{"compound": "tetragonal MoSi₂(001)/rhombohedral AlF₃(01-12) contact", "method": "ML-r2SCAN+rVV10 with HSE06 band edges", "remark": "this method failed a lab check", "electron barrier [eV]": 2.66}
{"compound": "In₃Cu₅GeTe₃S₆", "space_group": "#6", "system": "In antisite on the Cu site, in the growth that favours it most", "method": "ML-r2SCAN with HSE06 band edges", "remark": "further charges may be stable", "formation energy with Fermi level in mid gap [eV]": 1.03}
{"compound": "BaCaSn₂Te₂O₁₂", "space_group": "#47", "system": "Sn vacancy", "method": "ML-DFT-HSE06", "remark": "further charges may be stable", "transition level above valence band (0/-1) [eV]": 1.90}
{"compound": "Dy5O7Br", "space_group": "P-3", "method": "ML-r2SCAN+rVV10", "shear modulus [GPa]": 48.0}
{"compound": "Cd₃CoCr₈S₁₆", "space_group": "#186", "method": "ML-DFT-r2SCAN", "remark": "without LO-TO splitting", "highest zone-center phonon frequency [cm⁻¹]": 387}
{"compound": "PaPt2In", "space_group": "P63/mmc", "system": "(0001) surface", "method": "ML-DFT-r2SCAN", "surface energy [J/m²]": 1.42}
{"compound": "P63/mmc InGaO3(11-20) on R-3c AlF3(0001)", "method": "ML-r2SCAN+rVV10 with HSE06 band edges", "valence offset (film less substrate) [eV]": 3.30}
{"compound": "C₁₀H₁₅N₃ONd", "space_group": "#2", "method": "ML-r2SCAN+rVV10", "mean electron effective mass [electron masses]": 6.5}
{"compound": "BaCMoN₄", "space_group": "#11", "method": "ML-DFT-HSE06", "predicted band gap [eV]": 3.24}
{"compound": "L12 VRh₃(100)/hexagonal MoS₂(0001) contact", "method": "ML-r2SCAN+rVV10 with HSE06 band edges", "remark": "this method failed a lab check", "electron barrier [eV]": 0.62}
{"compound": "AgAlO2", "space_group": "R-3m", "system": "Ir on Al's site", "method": "ML-DFT-HSE06", "remark": "further charges may be stable", "transition level above valence band (0/-1) [eV]": 2.76}
{"compound": "cubic LaMg(100)/hexagonal MoTe₂(0001) contact", "method": "ML-r2SCAN+rVV10 with HSE06 band edges", "remark": "this method failed a lab check", "electron barrier [eV]": 0.35}
{"compound": "BiScS3", "space_group": "R3m", "system": "S vacancy, in the growth that favours it most", "method": "ML-r2SCAN with HSE06 band edges", "remark": "further charges may be stable", "formation energy with Fermi level in mid gap [eV]": 1.28}
{"compound": "Ba₂Ag₂O₅", "space_group": "#33", "method": "ML-DFT-HSE06", "predicted band gap [eV]": 2.72}
{"compound": "orthorhombic NbB(010)/monoclinic In₆S₇(100) contact", "method": "ML-r2SCAN+rVV10 with HSE06 band edges", "remark": "this method failed a lab check", "electron barrier [eV]": 0.12}
{"compound": "Mo5Si3 on BP(110)", "method": "ML-r2SCAN with HSE06 band edges", "remark": "this method failed a lab check", "electron barrier [eV]": 1.32}